Estimates, from a fitted model

For each compound: ML-estimated Debye θ [K]; ML-estimated compression modulus [GPa]
As$_{0.4}$N$_{0.6}$, 387 56
Al$_{2}$W$_{3}$C, 287 258
Hf$_{3}$Ru, 227 137
LiCaAs3O9, 438 78
tetragonal CsInO$_{2}$ (I$\bar{4}$2d, tetragonal), 234 59
Pd0.33Rh0.67, 420 241
Li2Pd3Ge, 250 111
BaCa$_{2}$As$_{2}$, 247 35.5
Ti$_{0.98}$Zr$_{0.02}$Ge$_{2}$, 457 123
LuGa$_{5}$Pt, 277 101
SiTaB2, 592 246
SmNi2B2C, 465 184
Er2Ga8SiAg2Os, 279 102
SiIrAs, 383 188
Pd$_{0.9}$Mg$_{0.1}$, 282 172
MnCu3, 337 114